Estimates from a network trained on simulations for real and hypothetical materials (not simulated directly)

Calculations on Sm2VNi2 (space group P4/mbm) with ML-DFT (r2SCAN) yield a colour parameter L* of 80.